We used a machine-learned model to estimate what the named method would give for every value below; these are not calculations or measurements. Some random noise has been added.

With the estimated r2SCAN functional, the segregation energy (negative when the best interface site is more stable than a site inside the semiconductor) for Mg at a site normally held by Si at the interface of SiGe(001) with an overlayer of Sr5Si3 (remark: an idealized interface) works out to -1.3 eV.
The entry for the 1NN complex of the S_i defect with a single Ta interstitial in SiGe records the estimated HSE06 neutral binding energy (referenced to the two isolated neutral defects, positive if pairing is favoured) as 0.9 eV.
Based on estimated r2SCAN, the interface segregation energy (lowest-energy interface site minus semiconductor bulk site) for an extra C atom between lattice sites placed at the Cu-on-Si(111) interface (remark: an idealized interface) is estimated at about -1.7 eV.
When Sb occupying one Ge site where LaSi meets Ge(110) (remark: an idealized interface) is treated with estimated r2SCAN, the solute segregation energy (energy with the dopant at its preferred interface site less that with it in the semiconductor) is about -1.23 eV.
[estimated HSE06] The complex binding energy (sum of the two neutral formation energies minus that of the neutral pair) for the 1NN complex of an extra Pt atom between lattice sites with Cd at a site normally held by In in crystalline InGaZnO4, with Ga and Zn ordered in rows is about 2.9 eV.
What does estimated r2SCAN give for the segregation energy (dopant energy at the best interface site minus that inside the semiconductor) of F at an interstitial site at the Ge(110) face beneath a layer of Ni2Ge (remark: an idealized interface)? -0.8 eV.
Within the estimated r2SCAN approximation, the segregation energy per atom (most stable interface position minus a position inside the semiconductor) for Al at an interstitial site at the plane of contact between Ni3Ge (Cu3Au type) and Ge(110) (remark: an idealized interface) takes the value about -3.4 eV.
Estimated HSE06 | the nearest-neighbour configuration of one Au atom in an interstitial position and a single Ni interstitial in SiGe, ordered as zinc blende (the real alloy is random) | neutral complex binding energy | 1.3 eV
Estimated HSE06 puts the interstitial detachment energy (cost of moving the added interstitial far from the cluster, all species neutral) for Ge (Fd-3m) containing an interstitial Ni atom attached to a dopant-vacancy complex of composition N2V at about 2.3 eV.
If estimated r2SCAN is used for Ru(0001) bonded to Zr-ended aluminium diboride-type ZrB2(0001) with 1.0e15 Cl atoms per square centimetre in between (remark: not checked against measurements), the resulting impurity-modified work of separation is about 0.0 J/m2.
Estimated neutral-pair binding energy for the 1NN complex of an interstitial Pt atom with an interstitial Ta atom in zinc-blende BAs (estimated HSE06): 1.10 eV.
Estimated HSE06 | N on the Si sublattice and one Na atom in an interstitial position in adjacent positions in the SiGe (F-43m) lattice (remark: all defects neutral) | pair binding energy | 0.92 eV
Using estimated HSE06, we find that the interstitial binding energy (relative to the existing neutral cluster and a distant neutral interstitial, positive if bound) for the complex formed when the W_i defect joins a vacancy whose nearest neighbours include one Bi in Ge (Fd-3m) is 2.5 eV.
According to estimated HSE06, the defect-pair binding energy for Y at a site normally held by Ge as a nearest neighbour of one Hf atom in place of a host Si atom in SiGe (F-43m) (remark: all defects neutral) equals 2.5 eV.
For the binding energy (separated minus paired, all defects neutral) of an empty O lattice site in θ-Al2O3 after capturing an interstitial Al atom, estimated HSE06 yields 2.5 eV.
The estimated HSE06 prediction for the pairing energy (isolated neutral defects minus neutral pair, positive if bound) of the first-neighbour pair formed by a single Zr interstitial and Mn on the Si sublattice in silicon is 2.4 eV.
